Surrogate-model predictions

According to ML-predicted r2SCAN+rVV10, orthorhombic Nb2B3(111) on cubic NbC(100) has an ideal work of separation of 2.85 J/m².